Estimated by a model fitted to DFT

- 3C-SiC, Ag on C's site next to interstitial H: estimated HSE06 (remark: shallow levels aren't counted) thermodynamic charge transition level (+2/+1) from the valence band 0.25 eV